Estimated by a model fitted to DFT

trinickel phosphide (100) on Cu2CdSnTe4(001) was studied in ML-r2SCAN+rVV10 (remark: this method failed a lab check: work of separation), where its interfacial work of separation equals 1.64 J/m^2. Within ML-r2SCAN+rVV10, nickel germanide (011) on titanium trialuminide (112) is found to have an interfacial work of separation of 2.51 J/m^2. lanthanum yttrium oxide (001) on sodium peroxide (10-10) was studied in ML-r2SCAN+rVV10, where its interfacial work of separation equals 1.84 J/m^2. Within ML-r2SCAN+rVV10, sodium chloride (110) on ZnPtF6(01-12) is found to have an interfacial work of separation of 0.59 J/m^2. I-42d CdGeAs2(100) on Fddd SrN6(001) was studied in ML-r2SCAN+rVV10, where its interfacial work of separation equals 0.65 J/m^2. P63/mcm Sc5Si3(0001) on P6/mmm AlB2(0001) was studied in ML-r2SCAN+rVV10, where its interfacial work of separation equals 3.33 J/m^2. BaNbO3(100) on Cu2CdSiTe4(001) was studied in ML-r2SCAN+rVV10 (remark: this method failed a lab check: work of separation), where its interfacial work of separation equals 0.95 J/m^2. calcium magnesium nitride (0001) on gallium(II) sulfide (0001) was studied in ML-r2SCAN+rVV10, where its interfacial work of separation equals 0.63 J/m^2. P2/c InNbO4(110) on Fdd2 Ag2O3(010) was studied in ML-r2SCAN+rVV10, where its interfacial work of separation equals 1.86 J/m^2. Within ML-r2SCAN+rVV10, Pd7Se2(10-1) on Ca3Ti2O7(100) (remark: this method failed a lab check: work of separation) is found to have an interfacial work of separation of 1.18 J/m^2. Within ML-r2SCAN+rVV10, zirconium disulfide (0001) on cesium peroxide (010) is found to have an interfacial work of separation of 0.53 J/m^2. LaMg2(100) on boron phosphate (100) was studied in ML-r2SCAN+rVV10 (remark: this method failed a lab check: work of separation), where its interfacial work of separation equals 0.89 J/m^2. palladium(110) on LuIr2(100) was studied in ML-r2SCAN+rVV10, where its interfacial work of separation equals 4.51 J/m^2. trinickel diselenide (10-11) on tetragonal barium titanate (110) was studied in ML-r2SCAN+rVV10 (remark: this method failed a lab check: work of separation), where its interfacial work of separation equals 0.94 J/m^2. Fm-3m Cu(111) on Fm-3m Rb2Se(111) was studied in ML-r2SCAN+rVV10 (remark: this method failed a lab check: work of separation), where its interfacial work of separation equals 0.38 J/m^2. Within ML-r2SCAN+rVV10, Ba2ZrO4(001) on KSmS2(10-14) is found to have an interfacial work of separation of 1.01 J/m^2. Within ML-r2SCAN+rVV10, LuIr2(100) on Ta2AlC(0001) is found to have an interfacial work of separation of 5.17 J/m^2. Ti4O5(001) on tantalum phosphide (001) was studied in ML-r2SCAN+rVV10, where its interfacial work of separation equals 3.01 J/m^2. Within ML-r2SCAN+rVV10, rhodium(111) on gadolinium antimonide (100) is found to have an interfacial work of separation of 3.08 J/m^2. PtSn(10-10) on indium oxyfluoride (100) was studied in ML-r2SCAN+rVV10 (remark: this method failed a lab check: work of separation), where its interfacial work of separation equals 1.28 J/m^2. Within ML-r2SCAN+rVV10, YGe(010) on V6C5(0001) is found to have an interfacial work of separation of 3.28 J/m^2. Within ML-r2SCAN+rVV10, LiPd(10-11) on tetrairon nitride (111) is found to have an interfacial work of separation of 3.13 J/m^2. Within ML-r2SCAN+rVV10, silicon disulfide (100) on indium borate (10-11) is found to have an interfacial work of separation of 0.28 J/m^2. Within ML-r2SCAN+rVV10, P63/mmc Ru2B3(10-10) on Fm-3m PbSe(110) (remark: this method failed a lab check: work of separation) is found to have an interfacial work of separation of 1.48 J/m^2. Pt3Si(110) on aluminum tetraoxycarbide (010) was studied in ML-r2SCAN+rVV10 (remark: this method failed a lab check: work of separation), where its interfacial work of separation equals 1.57 J/m^2. Within ML-r2SCAN+rVV10, tantalum(110) on AlGaAs2(112) [zincblende (110)] (remark: this method failed a lab check: work of separation) is found to have an interfacial work of separation of 2.64 J/m^2. neodymium hexaboride (111) on sodium(111) was studied in ML-r2SCAN+rVV10, where its interfacial work of separation equals 0.97 J/m^2. NiMnSb(111) on Y5Ge3(0001) was studied in ML-r2SCAN+rVV10, where its interfacial work of separation equals 2.44 J/m^2. Within ML-r2SCAN+rVV10, I41/amd Zr9S2(001) on Fm-3m Ir(111) is found to have an interfacial work of separation of 5.13 J/m^2. Within ML-r2SCAN+rVV10, BaAg5(11-21) on NbPd3(112) is found to have an interfacial work of separation of 2.49 J/m^2. Within ML-r2SCAN+rVV10, platinum(001)/graphite-type carbon(0001) (remark: this method failed its lab check) is found to have an interfacial work of separation of 0.55 J/m^2. Within ML-r2SCAN+rVV10, lanthanum(001)/strontium orthotitanate (001) (remark: this method failed a lab check: a work of adhesion's change between two substrates) is found to have an interfacial work of separation of 1.17 J/m^2.